Estimates, from a fitted model

For each compound: ML-estimated linear thermal expansion coefficient [10⁻⁶/K]; ML-estimated thermal conductivity [W/(cm K)]; ML-estimated Debye temperature θ_D [K]; ML-estimated enthalpy of formation [eV/atom]; ML-estimated tensile modulus [GPa]
Ir<sub>0.69</sub>Fe<sub>0.31</sub>O<sub>2</sub>: 4.9, 0.420, 449, -1.06, 240
NaO<sub>8</sub>Ru<sub>4</sub>: 10.0, 0.058, 461, -1.21, 170
Si<sub>2</sub>Te<sub>5</sub>Zn: 12.8, 0.0194, 172, -0.26, 34
B<sub>4</sub>GeSe<sub>7</sub>: 11.6, 0.0356, 251, -0.28, 53
Cu<sub>4</sub>Nb<sub>2</sub>O<sub>9</sub>: 8.7, 0.0271, 384, -1.76, 120
IInS: 20.1, 0.0125, 149, -0.67, 27
CdCl: 39.7, 0.0127, 160, -0.98, 26
Al<sub>6</sub>Pt: 14.6, 0.296, 413, -0.42, 140
GeH<sub>4</sub>LiO<sub>3</sub>Sb: 18.5, 0.0206, 280, -1.03, 30
As<sub>3</sub>O<sub>9</sub>Sb: 9.4, 0.0382, 340, -1.39, 76
Sc<sub>0.62</sub>Zr<sub>0.38</sub>Al<sub>3</sub>: 14.4, 0.498, 581, -0.50, 180
Li<sub>4.95</sub>H<sub>0.05</sub>NBr<sub>2</sub>: 26.2, 0.0178, 324, -1.12, 44
La<sub>3.95</sub>Y<sub>0.05</sub>Co<sub>3</sub>Ge<sub>9.78</sub>: 13.8, 0.146, 321, -0.67, 130
CuSi<sub>2</sub>: 10.8, 0.301, 475, 0.00, 140
BaGe<sub>2</sub>H<sub>6</sub>O<sub>6</sub>: 20.7, 0.0132, 281, -1.43, 39
Gd<sub>10</sub>O<sub>19</sub>: 10.6, 0.051, 388, -3.35, 160
Al0.4Ge0.6 (Fm-3m): 15.9, 0.308, 303, -0.02, 80
Li<sub>0.98</sub>Mn<sub>0.68</sub>Co<sub>0.32</sub>O<sub>2</sub>: 14.4, 0.0279, 576, -2.03, 180
CuF<sub>4</sub>Zn: 11.7, 0.0291, 392, -2.25, 90
Ga1.64Fe0.36O3: 7.1, 0.077, 566, -2.12, 210
Cl<sub>13</sub>KTc<sub>3</sub>: 26.1, 0.0106, 174, -1.10, 20
N<sub>2</sub>O<sub>7</sub>Pb<sub>2</sub>Sm<sub>4</sub>: 10.6, 0.0204, 286, -2.50, 110
PbF1.6Br0.4: 26.1, 0.0065, 172, -2.10, 44
skutterudite-type NiSb<sub>3</sub>: 11.9, 0.204, 241, -0.17, 100